Estimates, from a fitted model

For each compound: ML-estimated E_g [eV]; ML-estimated atomic volume Ω [Å³]; ML-estimated thermal conductivity k [W m⁻¹ K⁻¹]; ML-estimated bulk modulus [GPa]; ML-estimated Debye temperature θ_D [K]
CdOSY is 2.77 18.37 2.74 82 290
Cu2.25Co0.75NO0.396 is 1.23 11.70 2.77 126 300
Cs0.85Rb0.15Cl is 7.93 36.0 0.64 17.9 170
AgGaGe0.15Si0.85S4 is 3.31 21.4 0.80 45.8 280
Fe2CrSe4 is 0.46 18.15 1.69 48.7 240
Mg2Ta3HO10 is 4.14 11.43 2.11 146 440
Zn0.98Cd0.02Br2 is 5.17 29.6 1.48 15.4 150
InBi2BrO4 is 2.33 16.81 1.70 75 270